ML-r²SCAN+rVV10 predicts that Au(001) on a ZnF2(100) substrate (remark: this method failed a lab check) has a work of separation W_sep of 0.39 J/m². ML-r²SCAN+rVV10 predicts that Sn(100) on a V-ended V3Si(111) substrate (remark: this method failed a lab check) has a work of separation W_sep of 2.71 J/m². ML-r²SCAN+rVV10 predicts that CuAu(101) on a LaPO4(001) substrate (remark: this method failed a lab check) has a work of separation W_sep of 0.66 J/m². ML-r²SCAN+rVV10 gives Pd(111) on a NbC(001) substrate (remark: this method failed a lab check) a work of separation W_sep of 3.15 J/m². ML-r²SCAN+rVV10 predicts that Ta(110) on an IrO2(110) substrate (remark: this method failed a lab check) has a work of separation W_sep of 5.13 J/m². ML-r²SCAN+rVV10 predicts that Cd(0001) on a Ta2C(01−12) substrate (remark: this method failed a lab check) has a work of separation W_sep of 2.52 J/m². ML-r²SCAN+rVV10 predicts that Fe(110) on a B-ended Ta2B(001) substrate (remark: this method failed a lab check) has a work of separation W_sep of 4.95 J/m². ML-r²SCAN+rVV10 gives CuPd(110) on a diamond-structured C(111) substrate (remark: this method failed a lab check) a work of separation W_sep of 1.79 J/m².